Neural-network predictions (not calculations).

ML-r2SCAN run on Ti₄Ge₂CO [P1̄] finished: shear modulus of elasticity = 94 GPa
ML-RPBE run on Ca₃Ni₃B (010) surface [Cmcm] finished: ΔE_O (RPBE) = -1.78 eV
ML-r2SCAN run on Ti₈ON₇ [Fm3̄m] finished: shear modulus of elasticity = 187 GPa
ML-r2SCAN run on FeCoMgSi metallic glass (atomic ratio Fe:Co:Mg:Si = 50:33:11:6) (remark: a learned potential made the glass) finished: energy of formation ΔEf = 0.02 eV per atom